Estimates, from a fitted model

# ML-estimated thermal conductivity [W/m·K]; ML-estimated formation enthalpy [eV/atom]; ML-estimated shear modulus [GPa]; ML-estimated Debye temperature [K]
SrCdSi2As4 2.44 -0.45 28 260
Al₂Eu₃Ga₃O₁₂ 4.97 -3.05 80 500
P₂MnS₆ 4.27 -0.50 14 230
CeNiSb 2.36 -0.93 37 250
Nd2Sm3InS9 1.01 -2.07 35 280
Ba₀.₇₁Sr₀.₂₉F₂ 3.11 -4.19 27 300
CdAsSe₃ 0.91 -0.31 16 180
Fe4As2Pt 4.64 -0.21 45 270
RbLiSe (Pnma) 1.45 -1.39 14 220
Ti₀.₀₇Ga₀.₉₃ 23.6 -0.15 30 270
KYTe₂O₈ 2.89 -1.94 39 360
AsPt 19.8 -0.43 34 200
RbPSe2 1.05 -0.68 7.7 150
Al₂Si₃Ag₃P₁₃ 2.76 -0.31 41 390
NaZn₄P₃ 2.52 -0.39 28 310
CaSb2S4 (Cccm) 1.16 -0.86 17 230